Machine-learning estimates, not calculations

Within ML-estimated r2SCAN+rVV10, the TaN (11-20) (P-62m)/Ag2F (01-11) interface is found to have a work per unit area to separate the interface into two free surfaces of 1.2 J m-2.

Within ML-estimated r2SCAN+rVV10, the BaBr2 (101)/LiC (101) interface is found to have a work per unit area to separate the interface into two free surfaces of 0.3 J m-2.

the YZn (100)/NdSe (100) interface was studied in ML-estimated r2SCAN+rVV10, where its work per unit area to separate the interface into two free surfaces equals 1.5 J m-2.

the Ni3Se2 (01-12)/Mo3Te4 (01-12) interface was studied in ML-estimated r2SCAN+rVV10, where its work per unit area to separate the interface into two free surfaces equals 1.1 J m-2.

Within ML-estimated r2SCAN+rVV10, the ZrPtGe (001)/MoSi2 (110) interface is found to have a work per unit area to separate the interface into two free surfaces of 3.5 J m-2.

the HfIr3 (100)/Co2MnSi (211) interface was studied in ML-estimated r2SCAN+rVV10, where its work per unit area to separate the interface into two free surfaces equals 5 J m-2.

Pm-3n Nb3Au(100) on P63/mmc Sr(10-10) was studied in ML-estimated r2SCAN+rVV10, where its work per unit area to separate the interface into two free surfaces equals 2.2 J m-2.

the Pt3Si (10-1)/hexagonal GaN (11-20) interface was studied in ML-estimated r2SCAN+rVV10 (remark: this method failed a lab check: work of separation), where its work per unit area to separate the interface into two free surfaces equals 2.2 J m-2.

Within ML-estimated r2SCAN+rVV10, K (110)/YB2 (10−11) (aluminium diboride type) (remark: this method has passed no lab check, and failed one on pairs that react) is found to have a reversible work per unit area to separate the interface into two free surfaces of 0.8 J m-2.

Within ML-estimated r2SCAN+rVV10, the monoclinic MoO2 (100)/MgCN2 (01-12) interface (remark: this method failed a lab check: work of separation) is found to have a work per unit area to separate the interface into two free surfaces of 1.4 J m-2.

Within ML-estimated r2SCAN+rVV10, the W2B (101)/Re (10-10) interface is found to have a work per unit area to separate the interface into two free surfaces of 6.2 J m-2.

I4/mmm In(110) on P4/mbm Hf3Si2(100) was studied in ML-estimated r2SCAN+rVV10, where its work per unit area to separate the interface into two free surfaces equals 2.4 J m-2.

Within ML-estimated r2SCAN+rVV10, La (001)/Ni2Si (210) (Co2Si type) (remark: this method has passed no lab check, and failed one on pairs that react) is found to have a reversible work per unit area to separate the interface into two free surfaces of 2.9 J m-2.

Within ML-estimated r2SCAN+rVV10, the Nb2B3 (010)/hexagonal NbN (10-10) interface is found to have a work per unit area to separate the interface into two free surfaces of 3.6 J m-2.

the Bi (0001)/As2Te3 (001) interface was studied in ML-estimated r2SCAN+rVV10 (remark: this method failed a lab check: work of separation), where its work per unit area to separate the interface into two free surfaces equals 0.4 J m-2.

Within ML-estimated r2SCAN+rVV10, the RuTe2 (111)/CaMg2Bi2 (0001) interface is found to have a work per unit area to separate the interface into two free surfaces of 1.1 J m-2.

Within ML-estimated r2SCAN+rVV10, the RuB2 (100)/Fe (110) interface is found to have a work per unit area to separate the interface into two free surfaces of 4.2 J m-2.

Within ML-estimated r2SCAN+rVV10, the SiTe2 (01-11)/MgAu (100) interface is found to have a work per unit area to separate the interface into two free surfaces of 1.4 J m-2.

Within ML-estimated r2SCAN+rVV10, P21/c Pt5Se4(001) on P-1 Te3SeO8(001) (remark: this method failed a lab check: work of separation) is found to have a work per unit area to separate the interface into two free surfaces of 0.3 J m-2.

Within ML-estimated r2SCAN+rVV10, the Nb3Se4 (11-20)/LaSn3 (100) interface is found to have a work per unit area to separate the interface into two free surfaces of 1 J m-2.

Within ML-estimated r2SCAN+rVV10, the hexagonal Co (10-10)/Sr4P2O (101) interface (remark: this method failed a lab check: work of separation) is found to have a work per unit area to separate the interface into two free surfaces of 1.8 J m-2.

the Ta2GaC (0001)/TaSi2 (0001) interface was studied in ML-estimated r2SCAN+rVV10, where its work per unit area to separate the interface into two free surfaces equals 5.2 J m-2.

Within ML-estimated r2SCAN+rVV10, the Ni2Si (001)/PtCoO2 (0001) interface is found to have a work per unit area to separate the interface into two free surfaces of 5.7 J m-2.

the Ba2ZnAs2 (110)/NdNbO4 (22-1) interface was studied in ML-estimated r2SCAN+rVV10, where its work per unit area to separate the interface into two free surfaces equals 0.7 J m-2.

the Pd7Se4 (100)/BaSb2O6 (10-12) interface was studied in ML-estimated r2SCAN+rVV10 (remark: this method failed a lab check: work of separation), where its work per unit area to separate the interface into two free surfaces equals 1 J m-2.

Within ML-estimated r2SCAN+rVV10, the NbAs (001)/Sn (110) interface is found to have a work per unit area to separate the interface into two free surfaces of 2.9 J m-2.

Within ML-estimated r2SCAN+rVV10, the Cd (10-11)/MoC (10-10) interface is found to have a work per unit area to separate the interface into two free surfaces of 2 J m-2.

Within ML-estimated r2SCAN+rVV10, the Sr2B2O5 (001)/GaP (110) interface is found to have a work per unit area to separate the interface into two free surfaces of 1.1 J m-2.

Within ML-estimated r2SCAN+rVV10, Fm-3m Au(100) on I-42d CuPN2(101) (remark: this method failed a lab check: work of separation) is found to have a work per unit area to separate the interface into two free surfaces of 2 J m-2.

the Cu (100)/Nb (110) interface was studied in ML-estimated r2SCAN+rVV10, where its work per unit area to separate the interface into two free surfaces equals 3.7 J m-2.

Within ML-estimated r2SCAN+rVV10, Hf (0001)/K-terminated KMgF3 (001) (cubic perovskite type) (remark: this method failed a lab check: a work of adhesion's change between two substrates) is found to have a reversible work per unit area to separate the interface into two free surfaces of 0.6 J m-2.

Within ML-estimated r2SCAN+rVV10, La (111)/ZrO2 (101) (tetragonal zirconia structure) (remark: this method failed a lab check: a work of adhesion's change between two substrates) is found to have a reversible work per unit area to separate the interface into two free surfaces of 1.5 J m-2.